Estimated by a model fitted to DFT

According to surrogate r2SCAN+rVV10, Hf3AlN (001) deposited on Fe (110) has a work of separation of 3.85 J/m².
According to surrogate r2SCAN+rVV10, Fm-3m Co(110) on I41md NbP(001) has a work of separation of 4.17 J/m².
According to surrogate r2SCAN+rVV10, YCuS2 (001) deposited on Bi2O2Se (101) has a work of separation of 0.53 J/m².
At the surrogate r2SCAN+rVV10 level, Pm-3m YZn(110) on C2/m Ni3Sn4(20-1) shows a work of separation of 2.54 J/m².